Estimates, from a fitted model

Eu2As2Be is known to have a room-temperature ML-estimated longitudinal sound speed of 3.75 mm/μs.